Estimates, from a fitted model

Columns: ML-estimated band-gap energy [eV]; ML-estimated volume per atom [Å³ per atom]
K1.2Na0.8NbCuS4 2.60 25.3
In0.973Te0.98Se0.02 0.34 30.6
BaFe2SnO3N2 1.38 14.95
Ba0.02Sr0.98F2 (barium strontium fluoride) 10.79 16.44
Ga1.62Sb0.38Se0.15 0.78 22.7
Eu0.85Sm0.15O (europium samarium oxide) 0.90 16.78
MgIn2Te0.3Se3.7 1.95 28.4
Fe2(SeO4)3 2.36 13.58
Sr2DyAlS5 (strontium dysprosium aluminum sulfide) 3.38 23.7
SrFe1.97In0.03O4 (strontium iron indium oxide) 2.43 14.32
Ca2MgSb2 (calcium magnesium antimonide) 1.12 29.7
Cs4Cu3Bi9O0.25S16.75 0.63 26.9
Li0.22Na0.78AsS2 2.23 22.6
H0.1F1.9 5.36 14.37
BaCr4S7 (barium chromium sulfide) 1.11 18.61
LiZr1.98Ti0.02V3O12 [R-3c] 3.08 14.50
Sr2SmTaO6 (strontium samarium tantalum oxide) 4.44 14.50
Ba2PbO2 (barium lead oxide) 0.97 25.9
RuSbP 0.59 17.61
Ni0.73Mn0.27O 3.29 9.59
GaCu0.85Tl0.15Se2 (gallium copper thallium selenide) 1.51 22.5
CsCaCl0.15I2.85 5.23 44.3
InLiMg2Se4 (indium lithium magnesium selenide) 3.11 26.0
ErCuCS [P21/c] 1.51 15.70
PbBi1.88Sb0.12Te4 0.20 33.3
AgSb3F10 4.17 15.96
Sr(GdSe2)2 2.25 27.3
FeSn0.9Pb0.1F6 (iron tin lead fluoride) [R-3] 3.00 14.41
K0.08Na0.92BiSO 1.59 20.1
In4S5Cl2 [Pnma] 2.40 23.7
YAl3Ga4O12 [R32] 5.90 9.82
AgAl0.6Ga0.4Te2 (silver aluminum gallium telluride) 1.76 29.6